* Ag1 Rb1 Te3 Zr1 (P21/m), neutral V_Ag defect, Ag-rich: ML-r2SCAN+rVV10 energy of formation 0.4 eV
* Al2 Ni1 Zn1 (P4/mmm), neutral V_Al defect, Al-rich: ML-DFT-r2SCAN energy of formation 0.2 eV